This document contains no calculations or measurements, only machine-learned estimates of what each named method would give. Some random noise has been added.

What does estimated HSE give for the binding energy (positive if they attract) (between neutral defects) of the (Coᵢ + Ti_{Si}) complex in hafnon (HfSiO₄)? about 1.53 eV.
For the binding energy of the complex for neutral pair from neutral constituents (energy cost of separating the pair) for a pair made of P incorporated on the S sublattice and an interstitial Zr atom (P_{S}–Zr_{i}) in 2H-tungsten disulfide (No. 194), the estimated HSE value is about 2.2 eV.
The separation energy per unit area (after relaxation, impurity kept on the side that minimizes the energy) obtained with estimated r²SCAN+rVV10 for Ni$_2$Si(100) covered first with 12.9 atoms/nm² of boron and then with Ta(110) (remark: this method has passed no lab check, and failed one on pairs that react) is 4.4 J m⁻².
In the estimated HSE description of the complex formed when an interstitial oxygen atom joins a vacant site bordered by three N in substitutional positions in Si (elemental silicon), the interstitial trapping energy (energy before capture minus energy after, neutral charge states throughout) is 0.4 eV.
We consider the C_O–Moᵢ center in tetragonal germanium oxide, for which the estimated HSE Eb (positive = bound) for neutral defects is 4.7 eV.
Turning to a pair made of a P dopant on a Cu site and an O vacancy defect in Cu2 O1 (Pn-3m), the estimated HSE binding energy (neutral defects, energy cost of separating the pair) amounts to 1.9 eV.
With exchange and correlation described by estimated r²SCAN, the relaxed work of separation (cost per unit area of detaching the film, with the impurity on the more favourable face) for the interface between Ag(111) and SrO-ended SrTiO$_3$(001) containing a sheet density of 9.9e14 fluorine atoms per cm² (remark: not checked against measurements) is about 1.1 J m⁻².
Modelling a single copper interstitial at the junction of Yb$_3$Ge$_5$ and Si(111) (remark: an idealized interface) with estimated r²SCAN, one finds that the interface segregation energy is -1.0 eV.
Modelling the carbon interstitial bound to a cluster of one Ga substituted next to a vacancy in Si (remark: all defects neutral) with estimated HSE, one finds that the stepwise interstitial binding energy is 5.85 eV.
We report the estimated r²SCAN segregation energy (negative when the best interface site is more stable than a site inside the semiconductor) for an extra platinum atom between lattice sites sitting between the amorphous Ba$_{0.8}$La$_{0.2}$O$_{1.1}$ film and the Si(001) surface (remark: an idealized interface; a learned potential made the glass) as -0.6 eV.
Method: estimated r²SCAN; property: segregation energy; structure: amorphous Sc$_{0.9}$Hf$_{0.1}$O$_{1.55}$ on Si(001) with beryllium at a site normally held by Si at the interface (remark: an idealized interface; a learned potential made the glass); value: about -0.7 eV.
Estimated r²SCAN impurity-modified work of separation for HfC(001) coated with Ag(001), with an amount of oxygen equivalent to 1 ML at the boundary (remark: not checked against measurements): about 0.9 J m⁻².
